{"compound": "monoclinic Sc4Ni3Pt2", "space_group": "#12", "method": "ML-r2SCAN", "formation energy [eV/atom]": -0.77}
{"compound": "CdSe/Cd0.5Mg0.5Se heterostructure on AlAs0.5625P0.4375(001)", "method": "ML-HSE06 + spin-orbit coupling", "remark": "this method failed a lab check", "electron barrier from the first layer into the second [eV]": 0.59}
{"compound": "Nb4Al2In5", "space_group": "P2/m", "method": "ML-r2SCAN", "plasma frequency [eV]": 2.35}
{"compound": "amorphous Ge4Si64Al32", "method": "ML-r2SCAN+rVV10", "remark": "a learned potential made the glass", "density [g/cm³]": 3.54}
{"compound": "orthorhombic VPd3Be2", "space_group": "#51", "method": "ML-r2SCAN", "shear modulus [GPa]": 81}
{"compound": "Mn3AlCu3Ir", "space_group": "Pmma", "system": "(001) surface", "method": "ML-r2SCAN", "surface energy [J/m2]": 1.72}
{"compound": "AlP0.5Sb0.5/Hg0.3125Zn0.6875S0.5Se0.5 heterostructure on InP(001)", "method": "ML-HSE06 + spin-orbit coupling", "remark": "this method failed a lab check", "electron barrier from the first layer into the second [eV]": -0.69}
{"compound": "AlV/a-ZrO2", "method": "ML-r2SCAN", "remark": "a learned potential made the glass", "unrelaxed work of separation [J/m²]": 2.20}